Estimated by a model fitted to DFT

Rh(111)/Ca-terminated CaSnO₃(010) stack / ML-r2SCAN+rVV10 (remark: this method failed a lab check: a work of adhesion's change between two substrates) / reversible work per unit area to separate the interface into two free surfaces: 1.27 J m⁻²
tetragonal SnO(001) on top of defect chalcopyrite ZnAl₂Se₄(100) / ML-r2SCAN+rVV10 / work per unit area to separate the interface into two free surfaces: 0.24 J m⁻²
Pa-3 PtAs2(110) on Pm-3m BaSnO3(100) / ML-r2SCAN+rVV10 / work per unit area to separate the interface into two free surfaces: 0.99 J m⁻²
Ag(001)/Mg-terminated MgB₂(0001) stack / ML-r2SCAN+rVV10 (remark: this method has passed no lab check, and failed one on pairs that react) / reversible work per unit area to separate the interface into two free surfaces: 2.29 J m⁻²
tetragonal TaO₂(100) on top of rhombohedral B(011̄2) / ML-r2SCAN+rVV10 (remark: this method failed a lab check: work of separation) / work per unit area to separate the interface into two free surfaces: 2.9 J m⁻²
cubic YZn(111) on top of bcc Mo(111) / ML-r2SCAN+rVV10 / work per unit area to separate the interface into two free surfaces: 3.49 J m⁻²
orthorhombic NiSi(001) on top of rhombohedral Ga₂O₃(0001) / ML-r2SCAN+rVV10 (remark: this method failed a lab check: work of separation) / work per unit area to separate the interface into two free surfaces: 1.77 J m⁻²
hexagonal VB₂(101̄2) on top of cubic ScSb(100) / ML-r2SCAN+rVV10 / work per unit area to separate the interface into two free surfaces: 2.74 J m⁻²
RuAl(110)/TiSi(210) stack / ML-r2SCAN+rVV10 (remark: this method has passed no lab check, and failed one on pairs that react) / reversible work per unit area to separate the interface into two free surfaces: 4.04 J m⁻²
Fd-3m LuIr2(110) on Pnma PtSi(101) / ML-r2SCAN+rVV10 / work per unit area to separate the interface into two free surfaces: 3.86 J m⁻²
P63/mmc Ru(0001) on Fm-3m ScSe(100) / ML-r2SCAN+rVV10 / work per unit area to separate the interface into two free surfaces: 2.34 J m⁻²
bcc Na(100) on top of hexagonal Ru(0001) / ML-r2SCAN+rVV10 / work per unit area to separate the interface into two free surfaces: 1.49 J m⁻²
α-Pa(110) on top of hcp Lu(0001) / ML-r2SCAN+rVV10 / work per unit area to separate the interface into two free surfaces: 3.04 J m⁻²
P4/mmm MnPt(110) on Pnma FeB(110) / ML-r2SCAN+rVV10 / work per unit area to separate the interface into two free surfaces: 3.47 J m⁻²
CsCl-type NdCd(110) on top of orthorhombic Au₂O₃(010) / ML-r2SCAN+rVV10 (remark: this method failed a lab check: work of separation) / work per unit area to separate the interface into two free surfaces: 4.95 J m⁻²
α-MoGe₂(101) on top of hcp Er(101̄0) / ML-r2SCAN+rVV10 / work per unit area to separate the interface into two free surfaces: 3.69 J m⁻²